Estimates for ideal, clean interfaces

| Crystal | Functional | Remark | Work of interfacial separation [J/m2] |
|---|---|---|---|
| P4/nmm PbBrF(001) on Fm-3m MgO(100) | ML-r2SCAN+rVV10 | - | 0.32 |
| rhombohedral PtTe (0001)/monoclinic Ca3V2O8 (100) junction | ML-r2SCAN+rVV10 | this method failed a lab check: work of separation | 0.4 |
| cubic ThN (100)/tetragonal LaCuOS (001) junction | ML-r2SCAN+rVV10 | this method failed a lab check: work of separation | 2.06 |
| P63/mmc ZrNi3(10-10) on Pnma PdGe(101) | ML-r2SCAN+rVV10 | - | 3.35 |
| Pm-3m ErMg(111) on P63mc PbI2(0001) | ML-r2SCAN+rVV10 | this method failed a lab check: work of separation | 1.48 |
| cubic Cu3Au (110)/cubic LaCd (100) junction | ML-r2SCAN+rVV10 | - | 2.82 |
| cubic YPt3 (110)/pyrite-type PtAs2 (100) junction | ML-r2SCAN+rVV10 | this method failed a lab check: work of separation | 2.98 |
| L12 NbIr3 (110)/orthorhombic FeSe2 (101) junction | ML-r2SCAN+rVV10 | this method failed a lab check: work of separation | 2.62 |
| bcc K (110)/orthorhombic SrRuO3 (010) junction | ML-r2SCAN+rVV10 | - | 2.04 |
| C15 YRh2 (110)/hexagonal Ta3AlC2 (0001) junction | ML-r2SCAN+rVV10 | - | 4.76 |
| fcc Pd (100)/rhombohedral KPrS2 (0001) junction | ML-r2SCAN+rVV10 | this method failed a lab check: work of separation | 0.56 |
| Fm-3m PtIn2(110) on P63/mmc Os(0001) | ML-r2SCAN+rVV10 | - | 3.23 |